Surrogate-model predictions

hexagonal CuS(0001)/tetragonal CoSn2(100) interface by ML-estimated r2SCAN+rVV10 → ideal work of separation 1.38 J/m²
cubic LiBr(100)/cubic LiI(100) interface by ML-estimated r2SCAN+rVV10 → ideal work of separation 0.19 J/m²
hexagonal Pd2Ge(11-21)/hexagonal SrAg5(0001) interface by ML-estimated r2SCAN+rVV10 → ideal work of separation 2.23 J/m²
cubic HfN(100)/cubic Ag2O(100) interface by ML-estimated r2SCAN+rVV10 (remark: this method failed a lab check: work of separation) → ideal work of separation 3.69 J/m²
Pnnm InS(100) on Pnma Bi2S3(100) by ML-estimated r2SCAN+rVV10 → ideal work of separation 0.32 J/m²
cubic SrTiO3(100)/tetragonal SrZnF4(001) interface by ML-estimated r2SCAN+rVV10 → ideal work of separation 1.3 J/m²
hexagonal Pt2Si3(0001)/cubic ZnSe(111)A interface by ML-estimated r2SCAN+rVV10 (remark: this method failed a lab check: work of separation) → ideal work of separation 1.23 J/m²
tetragonal LaOF(100)/tetragonal BaAu2O4(110) interface by ML-estimated r2SCAN+rVV10 → ideal work of separation 0.84 J/m²
Sr-terminated orthorhombic perovskite-structured SrSnO3(010) with a CuPd(110) overlayer by ML-estimated r2SCAN+rVV10 (remark: this method failed a lab check: a work of adhesion's change between two substrates) → ideal work of separation 1 J/m²
rhombohedral PtCoO2(0001)/tetragonal GdVO4(100) interface by ML-estimated r2SCAN+rVV10 (remark: this method failed a lab check: work of separation) → ideal work of separation 1.99 J/m²
tetragonal ZnIn2Te4(100)/orthorhombic Ba2PdF6(100) interface by ML-estimated r2SCAN+rVV10 → ideal work of separation 0.34 J/m²
tetragonal NbRu(111)/rhombohedral RbTbS2(10-14) interface by ML-estimated r2SCAN+rVV10 (remark: this method failed a lab check: work of separation) → ideal work of separation 1.86 J/m²
hexagonal Ti2AlN(0001)/cubic Nb3Te(110) interface by ML-estimated r2SCAN+rVV10 → ideal work of separation 4.15 J/m²
I4/mmm WSi2(001) on P63/mmc La(0001) by ML-estimated r2SCAN+rVV10 → ideal work of separation 3.48 J/m²
hexagonal Hf(0001)/cubic LaZn(100) interface by ML-estimated r2SCAN+rVV10 → ideal work of separation 2.94 J/m²
cubic Au(110)/hexagonal NbSi2(10-10) interface by ML-estimated r2SCAN+rVV10 → ideal work of separation 2.83 J/m²